# Learned estimates of DFT results (not calculations)

crystal, space group, case, method, remark, transition level above valence band (+1/0) [eV]
stannite Cu2ZnSnS4, -, Gd incorporated on the Zn sublattice, ML-r2SCAN with HSE06 band edges, further charges may be stable; 4f levels left out, 1.1
YIn3O6, "P21/m, monoclinic", O-site vacancy, ML-r2SCAN with HSE06 band edges, further charges may be stable, 2.8
CH10AlFN2O6As2, "Cmcm, orthorhombic", H-site vacancy, ML-HSE06, further charges may be stable, 1.4
SrLaSbS, P-3, Sb vacancy, ML-r2SCAN+rVV10 with HSE06 band edges, further charges may be stable, 0.8
BeGeAs2, I-42d, As vacancy, ML-DD-RSH-CAM, further charges may be stable, 0.2
In3SbSe6, "P-1, triclinic", antisite Se on the Sb sublattice, ML-HSE06, further charges may be stable, 0.7
BaSm2PtO5, P4/mbm, Mg on Pt's site, ML-HSE06, further charges may be stable; 4f levels left out, 0.4
CaZn(AsO4)F, "C2/c, monoclinic", As-site vacancy, ML-HSE06, further charges may be stable, 2.6
Ba3Te2O9, "P63/mmc, hexagonal", Cl incorporated on the O sublattice, ML-r2SCAN with HSE06 band edges, further charges may be stable, 3.0
ScWN3, "P21/m, monoclinic", Mg incorporated on the Sc sublattice, ML-HSE06, further charges may be stable, 0.2
La12TiO20, Fd-3m, Ti on La's site, ML-HSE06, further charges may be stable, 3.9
ZnBeSe2, "I-42d, tetragonal", Ir incorporated on the Zn sublattice, ML-HSE06, further charges may be stable, 0.7
CaSnSi2O7, "C2, monoclinic", Si-site vacancy, ML-r2SCAN with HSE06 band edges, further charges may be stable, 2.3
CoVO2, "R-3m, rhombohedral", W incorporated on the vanadium sublattice, ML-r2SCAN with HSE06 band edges, further charges may be stable, 1.6
MgSnN2, "I-42d, tetragonal", C incorporated on the N sublattice, ML-r2SCAN with HSE06 band edges, further charges may be stable, 0.6
BaSr2O3, Immm, La on Sr's site, ML-DD-RSH-CAM, further charges may be stable, 5.4